Surrogate-model predictions

m-HfO2, vacancy on the hafnium sublattice neighboring a copper interstitial
functional: surrogate hybrid DFT (HSE06)
remark: shallow levels aren't counted
(−1/−2) charge transition level above the VBM: 1.9 eV

α-Al2O3, gallium-on-aluminum substitution neighboring a nitrogen-on-oxygen substitution
functional: estimated hybrid DFT (HSE06)
remark: shallow levels aren't counted
(0/−1) charge transition level below the CBM: 5.27 eV

4H-SiC (space group #186), antimony-on-carbon substitution neighboring a titanium-on-silicon substitution
functional: surrogate hybrid DFT (HSE06)
E_b (energy released on pairing) for neutral defects: 1.32 eV